V (110)/NaTaO3 (001) (orthorhombic perovskite type) by ML-r2SCAN+rVV10 with HSE06 band edges → Schottky barrier height for electrons 0.03 eV